- Hf5Ag10Se10S3O2 (C2/m): ML-r²SCAN (remark: without LO-TO splitting) highest zone-center phonon 495 cm⁻¹
- ordered In₀.₈₇₅Al₀.₁₂₅P (F4̄3m), C atom occupying a P lattice site (CP), Δμ at the growth limit of lowest defect ΔHf: ML-r2SCAN+rVV10 with HSE06 band edges (remark: further charges may be stable) formation energy with Fermi level in mid gap 2.2 eV
- CaHgZn₂Se₄ (I4̄2m): ML-r2SCAN+rVV10 predicted band gap 1.4 eV
- P6₃mc GaN(0001)B on P3̄m1 SrMg₂As₂(0001): ML-r2SCAN+rVV10 with HSE06 band edges valence offset (film less substrate) -1.3 eV